Machine-learning estimates, not calculations

Crystal & Space group & Case & Method & Result \\
\hline
diamond cubic Si & - & Fe interstitial neighboring a Ni interstitial (Fe_i–Ni_i) & ML-hybrid DFT (HSE06) & binding energy (positive if they attract) (Fe_i(0) + Ni_i(0) → Fe_i–Ni_i(0)) 0.18 eV \\
4H-SiC & P63mc, No. 186 & Si-site Ga neighboring a K interstitial (Ga_Si–K_i) & surrogate hybrid DFT (HSE06) & binding energy (positive if they attract) (Fermi level at the conduction band's bottom) 0.68 eV \\
o-HfO2 & Pca21, No. 29 & Hf-site Nb neighboring a Mn interstitial (Nb_Hf–Mn_i) & surrogate hybrid DFT (HSE06) & binding energy (positive if they attract) (Nb_Hf(+1) + Mn_i(+4) → Nb_Hf–Mn_i(+5)) -0.35 eV \\
alpha-Al2O3 & R-3c & interstitial H next to interstitial vanadium (V, which isn't a vacancy) & surrogate hybrid DFT (HSE06) & binding energy (positive if they attract) (between neutral defects) 3.2 eV \\